Approximate values: calculated results with some random noise added.

Entry for 1L-phosphorene on a TiN(100) electrode: approximate r2SCAN+rVV10 work per unit area to rigidly separate the interface = about 0.68 J m⁻².
The value we adopt for the approximate r2SCAN meta-GGA unrelaxed W$_{ad}$ of amorphous HfO$_{2}$ covered by MoZn (remark: a learned potential made the glass) is about 1.2 J m⁻².
Estimated unrelaxed W$_{ad}$ for amorphous ZrO$_{2}$ covered by crystalline V$_{3}$TiN$_{4}$, with 4.5 O/nm² at the interface (remark: a learned potential made the glass) (approximate r2SCAN meta-GGA): 3.77 J m⁻².
In the case of amorphous HfSiO$_{4}$ covered by crystalline MoN, with 2 O/nm² at the interface (remark: a learned potential made the glass), the unrelaxed W$_{ad}$ from approximate r2SCAN meta-GGA is about 1.70 J m⁻².
In the case of 1L-MoSi$_{2}$N$_{4}$ on a Mg(0001) electrode, the work per unit area to rigidly separate the interface from approximate r2SCAN+rVV10 is about 0.51 J m⁻².
For a system consisting of amorphous ZrO$_{2}$ covered by largely disordered Zn$_{3}$W, with 2 O/nm² at the interface (remark: a learned potential made the glass), the approximate r2SCAN meta-GGA unrelaxed W$_{ad}$ is about 2.42 J m⁻².
The unrelaxed W$_{ad}$ obtained with approximate r2SCAN meta-GGA for amorphous HfO$_{2}$ covered by NiPd (remark: a learned potential made the glass) is 1.81 J m⁻².
For monolayer HfSe2 on Ag(111), the approximate r2SCAN+rVV10 work per unit area to rigidly separate the interface is about 0.76 J m⁻².
Our approximate r2SCAN meta-GGA estimate of the unrelaxed W$_{ad}$ for amorphous ZrO$_{2}$ covered by crystalline NbTiC$_{2}$ (remark: a learned potential made the glass) is about 1.75 J m⁻².
System: amorphous HfSiO$_{4}$ covered by Au (remark: a learned potential made the glass); functional: approximate r2SCAN meta-GGA; unrelaxed W$_{ad}$: 0.13 J m⁻².
In the case of monolayer PtS2 on Al(111), the work per unit area to rigidly separate the interface from approximate r2SCAN+rVV10 is 0.87 J m⁻².
Estimated unrelaxed W$_{ad}$ for amorphous ZrO$_{2}$ covered by Nb$_{3}$Tl (remark: a learned potential made the glass) (approximate r2SCAN meta-GGA): about 1.47 J m⁻².
For the unrelaxed W$_{ad}$ of amorphous Al$_{2}$O$_{3}$ covered by MoRu (remark: a learned potential made the glass), approximate r2SCAN meta-GGA yields 1.71 J m⁻².
